Estimates from a network trained on simulations (not calculations):

We ran ML-r2SCAN with HSE06 band edges on a ScRh3/Si(001) Schottky junction (remark: this method failed a lab check) and found that its electron barrier is 0.50 eV.
We ran ML-r2SCAN with HSE06 band edges on an YGa6/O-terminated diamond(111) Schottky junction (remark: this method failed a lab check) and found that its electron barrier is 4.39 eV.